Q: What does ML-r2SCAN+rVV10 give for MgGeP₂(110) with a WN(101̄0) overlayer (remark: this method failed a lab check)?
A: The work per unit area to separate the interface into two free surfaces is 0.86 J/m2.

Q: What does ML-r2SCAN+rVV10 give for Rh₂P(111) with a Te(101̄0) overlayer, fit 2 (remark: this method failed a lab check)?
A: The work per unit area to separate the interface into two free surfaces is 1.57 J/m2.

Task: estimate the ML-r2SCAN+rVV10 result for BaTe₂(100) with a Cu₂ZnSiS₄(010) overlayer (remark: this method failed a lab check).
Answer: work per unit area to separate the interface into two free surfaces 0.45 J/m2

Q: What does ML-r2SCAN+rVV10 give for Fm-3m TiN(100) on I4/mcm Mo5Si3(100) (remark: this method failed a lab check)?
A: The work per unit area to separate the interface into two free surfaces is 2.42 J/m2.

Task: estimate the ML-r2SCAN+rVV10 result for Fm-3m Au(111) on R-3m Bi2Te2S(0001) (remark: this method failed a lab check).
Answer: work per unit area to separate the interface into two free surfaces 0.68 J/m2

Task: estimate the ML-r2SCAN+rVV10 result for Im-3m Na(110) on I4/m Nb5Se4(100) (remark: this method failed a lab check).
Answer: work per unit area to separate the interface into two free surfaces 0.71 J/m2

Task: estimate the ML-r2SCAN+rVV10 result for ZnIn₂Se₄(001) with a ZrTe₃(001) overlayer, fit 2 (remark: this method failed a lab check).
Answer: work per unit area to separate the interface into two free surfaces 0.36 J/m2

Task: estimate the ML-r2SCAN+rVV10 result for CdTe(110) with a CaSe(100) overlayer (remark: this method failed a lab check).
Answer: work per unit area to separate the interface into two free surfaces 0.30 J/m2

Task: estimate the ML-r2SCAN+rVV10 result for P-3m1 MgBe2N2(0001) on I4/mmm CsAuCl3(001) (remark: this method failed a lab check).
Answer: work per unit area to separate the interface into two free surfaces 0.26 J/m2

Task: estimate the ML-r2SCAN+rVV10 result for Nb₃Si(100) with a TiSi₂(111) (Fddd) overlayer (remark: this method failed a lab check).
Answer: work per unit area to separate the interface into two free surfaces 3.89 J/m2

Task: estimate the ML-r2SCAN+rVV10 result for Pm-3m NdHg(100) on Pnnm In4Se3(100) (remark: this method failed a lab check).
Answer: work per unit area to separate the interface into two free surfaces 2.45 J/m2

Task: estimate the ML-r2SCAN+rVV10 result for ZrOS(110) with a PtSi(011) overlayer (remark: this method failed a lab check).
Answer: work per unit area to separate the interface into two free surfaces 1.37 J/m2

Task: estimate the ML-r2SCAN+rVV10 result for CaS(100) with a CoPt(001) overlayer, fit 2 (remark: this method failed a lab check).
Answer: work per unit area to separate the interface into two free surfaces 1.25 J/m2

Q: What does ML-r2SCAN+rVV10 give for Cmcm Hf3AlN(001) on P-4m2 Si3Ge(112) [diamond structure (110)] (remark: this method failed a lab check)?
A: The work per unit area to separate the interface into two free surfaces is 2.89 J/m2.

Task: estimate the ML-r2SCAN+rVV10 result for trigonal SiO₂(011̄1) with a ZnTiO₃(0001) overlayer (remark: this method failed a lab check).
Answer: work per unit area to separate the interface into two free surfaces 1.59 J/m2

Q: What does ML-r2SCAN+rVV10 give for ZrSe₃(001) with a Ta₂B(101) overlayer (remark: this method failed a lab check)?
A: The work per unit area to separate the interface into two free surfaces is 2.55 J/m2.

Task: estimate the ML-r2SCAN+rVV10 result for AgCl(110) with a Li₃P(101̄1) overlayer (remark: this method failed a lab check).
Answer: work per unit area to separate the interface into two free surfaces 1.33 J/m2

Q: What does ML-r2SCAN+rVV10 give for CdTe(111)A with a NaI(110) overlayer, fit 3 (remark: this method failed a lab check)?
A: The work per unit area to separate the interface into two free surfaces is 0.42 J/m2.

Task: estimate the ML-r2SCAN+rVV10 result for P63/mmc Os(0001) on R-3 ZnPtF6(01-12) (remark: this method failed a lab check).
Answer: work per unit area to separate the interface into two free surfaces 1.29 J/m2

Q: What does ML-r2SCAN+rVV10 give for Sr₂TiO₄(001) with a SnSe(010) (Cmcm) overlayer (remark: this method failed a lab check)?
A: The work per unit area to separate the interface into two free surfaces is 0.54 J/m2.

Task: estimate the ML-r2SCAN+rVV10 result for AlS(0001) (P6₃/mmc) with a Cu(110) overlayer (remark: this method failed a lab check).
Answer: work per unit area to separate the interface into two free surfaces 0.72 J/m2

Task: estimate the ML-r2SCAN+rVV10 result for RuO₂(110) with an InP(110) overlayer (remark: this method failed a lab check).
Answer: work per unit area to separate the interface into two free surfaces 1.55 J/m2

Q: What does ML-r2SCAN+rVV10 give for cubic GaN(110) with a V₃Si(100) overlayer (remark: this method failed a lab check)?
A: The work per unit area to separate the interface into two free surfaces is 3.28 J/m2.

Q: What does ML-r2SCAN+rVV10 give for BaAl₂O₄(0001) with an InGaZnO₄(112̄0) overlayer (remark: this method failed a lab check)?
A: The work per unit area to separate the interface into two free surfaces is 1.98 J/m2.

Q: What does ML-r2SCAN+rVV10 give for BaS(100) with a BiTi₈O₇(010) overlayer (remark: this method failed a lab check)?
A: The work per unit area to separate the interface into two free surfaces is 0.64 J/m2.

Q: What does ML-r2SCAN+rVV10 give for Pnma TiB(001) on P312 SrGeTeO6(0001) (remark: this method failed a lab check)?
A: The work per unit area to separate the interface into two free surfaces is 2.82 J/m2.

Q: What does ML-r2SCAN+rVV10 give for RbLaS₂(101̄4) with a ZrTe₂(0001) overlayer (remark: this method failed a lab check)?
A: The work per unit area to separate the interface into two free surfaces is 0.32 J/m2.

Task: estimate the ML-r2SCAN+rVV10 result for CaSnF₆(011̄2) with a Lu(0001) overlayer (remark: this method failed a lab check).
Answer: work per unit area to separate the interface into two free surfaces 4.71 J/m2

Q: What does ML-r2SCAN+rVV10 give for AgLaOS(001) with an InGaAs₂(112) [zincblende (110)] overlayer, fit 2 (remark: this method failed a lab check)?
A: The work per unit area to separate the interface into two free surfaces is 1.03 J/m2.

Q: What does ML-r2SCAN+rVV10 give for Pnna BiNbO4(010) on F-43m BP(110) (remark: this method failed a lab check)?
A: The work per unit area to separate the interface into two free surfaces is 0.39 J/m2.

Task: estimate the ML-r2SCAN+rVV10 result for P-6m2 WN(0001) on F-43m BAs(110) (remark: this method failed a lab check).
Answer: work per unit area to separate the interface into two free surfaces 3.79 J/m2

Task: estimate the ML-r2SCAN+rVV10 result for MoO₃(100) with a Cu₂O(110) overlayer (remark: this method failed a lab check).
Answer: work per unit area to separate the interface into two free surfaces 0.96 J/m2